Estimates for ideal, clean interfaces

## trigonal Se(10-10)/hexagonal CuScO2(11-20)
ML-estimated r2SCAN+rVV10 results
work of separation per unit area: 0.56 J/m^2

## orthorhombic OsP2(010)/cubic NaBr(100)
ML-estimated r2SCAN+rVV10 results
work of separation per unit area: 0.27 J/m^2

## fcc Cu(111)/rhombohedral ZnPdF6(0001)
ML-estimated r2SCAN+rVV10 results
remark: this method failed a lab check: work of separation
work of separation per unit area: 2.34 J/m^2

## Cmc21 Ag2GeS3(010) on P63/mmc TlInS2(0001)
ML-estimated r2SCAN+rVV10 results
work of separation per unit area: 0.37 J/m^2

## Pnma Sn2S3(001) on Pmn21 Ag3PS4(100)
ML-estimated r2SCAN+rVV10 results
work of separation per unit area: 0.27 J/m^2

## TiB(101) (FeB type) covered by Ce(111)
ML-estimated r2SCAN+rVV10 results
remark: this method has passed no lab check, and failed one on pairs that react
interface separation energy: 3.5 J/m^2

## hexagonal Pt2Si3(0001)/γ-Ni(111)
ML-estimated r2SCAN+rVV10 results
work of separation per unit area: 4.03 J/m^2

## Na2O(111) (antifluorite type) covered by La(001)
ML-estimated r2SCAN+rVV10 results
remark: this method failed a lab check: a work of adhesion's change between two substrates
interface separation energy: 0.95 J/m^2

## tetragonal CoGa3(001)/D03 LaMg3(111)
ML-estimated r2SCAN+rVV10 results
work of separation per unit area: 2.92 J/m^2

## L12 ScRh3(110)/tetragonal PbTiO3(100)
ML-estimated r2SCAN+rVV10 results
remark: this method failed a lab check: work of separation
work of separation per unit area: 2.19 J/m^2

## cubic Mo3Si(110)/cubic Laves phase NdMg2(110)
ML-estimated r2SCAN+rVV10 results
work of separation per unit area: 3.32 J/m^2

## Mn5Si3-type Ti5Si3(10-10)/413 MAX phase AlTi4N3(0001)
ML-estimated r2SCAN+rVV10 results
work of separation per unit area: 4.71 J/m^2

## hexagonal MoC(10-10)/hexagonal Ru(0001)
ML-estimated r2SCAN+rVV10 results
work of separation per unit area: 5.62 J/m^2

## ζ-Fe2N-type V2C(010)/FeSi-type PdGa(110)
ML-estimated r2SCAN+rVV10 results
work of separation per unit area: 3.51 J/m^2

## cubic LaMg(100)/monoclinic Pt5Se4(001)
ML-estimated r2SCAN+rVV10 results
work of separation per unit area: 2.84 J/m^2

## HfGeO4(112) (scheelite type) covered by Ca(001)
ML-estimated r2SCAN+rVV10 results
remark: this method failed a lab check: a work of adhesion's change between two substrates
interface separation energy: 2.72 J/m^2